Estimates from a network trained on simulations for possibly hypothetical materials

With ML-r2SCAN, we obtain for the (311) surface of MnAlGa14 in Cmmm an adsorption energy of NH3 calculated with the r²SCAN functional of -0.74 eV. With ML-RPBE, we obtain for the (11-21) surface of Hf2H in P-31m an energy of carbon adsorption with the revised Perdew–Burke–Ernzerhof (RPBE) functional of 0.29 eV. With ML-RPBE, we obtain for the (001) surface of C5H4 in Cm an energy of hydrogen adsorption with the revised Perdew–Burke–Ernzerhof (RPBE) functional of 0.77 eV. With an ML model of the study of adsorption in HSE06+D4 (starting from r2SCAN's structures), we obtain for a (0001)-oriented K2Hf(BO3)2 surface in R-3m a HSE06-D4 adsorption energy of OH of 2.44 eV. With ML-RPBE, we obtain for a (112)-oriented GdCoInAs2 surface in P4/nmm an energy of adsorption of CO (GGA-RPBE) of -1.44 eV. With ML-RPBE, we obtain for the (211) surface of Mg4MoPd6As6 in Im-3m an energy of hydrogen adsorption with the revised Perdew–Burke–Ernzerhof (RPBE) functional of -0.22 eV. With an ML model of the study of adsorption in HSE06+D4 (starting from r2SCAN's structures), we obtain for a (001)-oriented NbTcGe2Si2 surface in Pmma an adsorption energy of hydrogen from HSE06 with the D4 dispersion correction of -0.31 eV. Calculations on the (201) surface of ThNiAuAl2 in P4/nmm with ML-RPBE yield an energy of nitrogen adsorption with the revised Perdew–Burke–Ernzerhof (RPBE) functional of -1.64 eV. With an ML model of the study of adsorption in HSE06+D4 (starting from r2SCAN's structures), we obtain for a (210)-oriented Mg3Ti10Cd9Cu2Hg6 surface in Pm an adsorption energy of hydrogen from HSE06 with the D4 dispersion correction of -0.90 eV. With ML-RPBE, we obtain for a (100)-oriented AlIr2RhW3 surface in Pm-3n an energy of adsorption of OH (GGA-RPBE) of -0.94 eV. Calculations on a (110)-oriented Ag2HgGeSe4 surface in I-4 with an ML model of the study of adsorption in HSE06 (starting from r2SCAN+rVV10's structures) yield a HSE06 ΔE_ads(O) of 2.12 eV. Calculations on a (112)-oriented NiCo2Sn3 surface in P4/mmm with an ML model of the study of adsorption in HSE06 (starting from r2SCAN's structures) yield an energy of adsorption of CO from the Heyd–Scuseria–Ernzerhof (HSE06) functional of -1.92 eV.